Machine-learning estimates, not calculations

Calculations on the F(O)-C(O) associate in hexagonal germanium dioxide with ML-estimated HSE06 (remark: shallow levels aren't counted) yield an E_CBM - E(+/3+) of 3.9 eV. Calculations on Ca on Y's site next to Nb on Y's site in cubic Y2O3 (Ia-3) with ML-predicted HSE06 (remark: shallow levels aren't counted) yield an E(-/0) - E_VBM of 4.43 eV. Calculations on the Lu(In)-La(Ga) associate in CuAu-I ordered InGaAs2 (ordered alloy) with surrogate HSE06 yield a binding energy (positive if bound) for (La(Ga)–Lu(In))^× from La(Ga)^× + Lu(In)^× of -0.03 eV. Calculations on S on O's site next to interstitial N in beta-Ga2O3 (C2/m) with ML-estimated HSE06 (remark: shallow levels aren't counted) yield an E(-/0) - E_VBM of 2.76 eV. With ML-estimated HSE06, we obtain for the In(Sn)-In(Sn) associate in α-tin monoxide (#129) a binding energy (positive if bound) for (In(Sn)–In(Sn))′′ from In(Sn)′ + In(Sn)′ of -0.23 eV. With ML-estimated HSE06, we obtain for the Li(i)-F(i) associate in α-gallium nitride (remark: shallow levels aren't counted) an E(0/2+) - E_VBM of 0.28 eV. Calculations on P migration by the interstitial mechanism in SiGe (F-43m) (ordered zinc-blende, charge 0) with ML-r2SCAN yield a migration barrier of 0.64 eV. Calculations on the V(N)-Sn(Si) associate in beta-silicon nitride (#176) with ML-predicted HSE06 yield a binding energy (positive if bound) for Fermi level in the middle of the gap of 2.13 eV. With ML-predicted HSE06, we obtain for the La(Ga)-B(Ga) associate in zinc-blende gallium antimonide (#216) a binding energy (positive if bound) for Fermi level at the valence band maximum of 0.25 eV. Calculations on Mo migration by the vacancy mechanism in In2O3 (Ia-3) (bixbyite, on In's site, paired with a vacancy of In, charge 0) with estimated HSE06 yield a migration barrier of 3.1 eV. Calculations on Al on Hf's site next to a vacancy of Hf in monoclinic HfO2 (P21/c) with ML-HSE06 yield a binding energy (positive if bound) for (Al(Hf)–V(Hf))′′′ from Al(Hf)′ + V(Hf)′′ of 0.76 eV. With ML-predicted HSE06, we obtain for the N(i)-Sc(Al) associate in theta-alumina a binding energy (positive if bound) for (Sc(Al)–N(i))′ from Sc(Al)^× + N(i)′ of 0.4 eV. Calculations on the Sr(B)-Mg(B) associate in h-boron nitride with ML-HSE06 yield a binding energy (positive if bound) for (Mg(B)–Sr(B))^•• from Mg(B)^• + Sr(B)^• of 1.87 eV. Calculations on As on N's site next to Sn on Al's site in wurtzite AlN (P63mc) with ML-estimated HSE06 (remark: shallow levels aren't counted) yield an E_CBM - E(+/2+) of 5.01 eV. With ML-estimated HSE06, we obtain for vanadium hopping between interstitial positions in 4H-silicon carbide (q=0) a migration barrier of 2.92 eV. Calculations on the Zr(Si)-Be(Si) associate in zircon-type hafnium silicate with ML-predicted HSE06 yield a binding energy (positive if bound) for neutral pair from neutral constituents of 0.65 eV. Calculations on F on O's site next to interstitial Zr in monoclinic ZrO2 (P21/c) with ML-estimated HSE06 (remark: shallow levels aren't counted) yield an E(2-/-) - E_VBM of 5.11 eV. Calculations on the Sn(Mg)-Ge(Mg) associate in MgO (magnesium oxide) (#225) with estimated HSE06 (remark: shallow levels aren't counted) yield an E(2-/0) - E_VBM of 5.93 eV. With ML-predicted r2SCAN, we obtain for cobalt hopping between interstitial positions in diamond-cubic germanium (q=0) a migration barrier of 0.15 eV. With surrogate HSE06, we obtain for the Si(O)-Cd(Si) associate in quartz (silica) (#154) a binding energy (positive if bound) for (Cd(Si)–Si(O))^• from Cd(Si)′ + Si(O)^•• of 7.32 eV. Calculations on vacancy-mediated zirconium diffusion on the silicon sublattice in fluorite-type cobalt disilicide with ML-predicted r2SCAN yield a migration barrier of 2.11 eV. With ML-estimated HSE06, we obtain for the Si(Sn)-Si(Sn) associate in rutile tin dioxide a binding energy (positive if bound) for Fermi level at the valence band maximum of 0.52 eV. Calculations on the Y(Ti)-As(Ti) associate in rutile (titanium dioxide) with ML-estimated HSE06 yield a binding energy (positive if bound) for (As(Ti)–Y(Ti))^• from As(Ti)^• + Y(Ti)^× of 0.23 eV. Calculations on the Sc(Cd)-Cl(Te) associate in zinc-blende cadmium telluride (#216) with ML-predicted HSE06 (remark: shallow levels aren't counted) yield an E(0/2+) - E_VBM of 1.34 eV. Calculations on the V(Zn)-Ge(Zn) associate in InGaZnO4 (IGZO) (#10) (ordered alloy) with ML-estimated HSE06 yield a binding energy (positive if bound) for neutral pair from neutral constituents of 5.34 eV. With estimated HSE06, we obtain for the Si(Hf)-Ge(Zr) associate in HfZrO4 (HZO) (#7) (ordered alloy) a binding energy (positive if bound) for neutral pair from neutral constituents of 0.55 eV. With ML-predicted r2SCAN, we obtain for Si migration by the interstitial mechanism in BAs (F-43m) (zinc-blende, charge -1) a migration barrier of 1.33 eV. With ML-estimated r2SCAN, we obtain for vacancy-mediated niobium diffusion on the aluminum sublattice in zinc-blende aluminum arsenide (q=-2) a migration barrier of 2.07 eV. Calculations on chromium hopping between interstitial positions in rhombohedral lanthanum aluminate (q=+1) with ML-predicted HSE06 yield a migration barrier of 1.8 eV. With ML-estimated HSE06, we obtain for Re on Si's site next to Re on Si's site in Si2N2O (Cmc21) a binding energy (positive if bound) for (Re(Si)–Re(Si))^•• from Re(Si)^• + Re(Si)^• of -0.3 eV. Calculations on nickel hopping between interstitial positions in cuprite cuprous oxide (q=+2) with estimated r2SCAN yield a migration barrier of 0.72 eV. With estimated HSE06, we obtain for the Sr(W)-I(Se) associate in 2H-tungsten diselenide a binding energy (positive if bound) for (I(Se)–Sr(W))^× from I(Se)^• + Sr(W)′ of 0.79 eV.